ML estimates for real and hypothetical materials (not simulated directly):

Formula	Method	Remark	Schottky barrier Φn [eV]
Ti (10-10)–1L-BiOBr interface	ML-r2SCAN+rVV10 with HSE06 band edges	this method failed a lab check	-0.6
cubic K2O (111) covered by orthorhombic PtGe2 (010)	ML-r2SCAN+rVV10 with HSE06 band edges	this method failed a lab check	2.5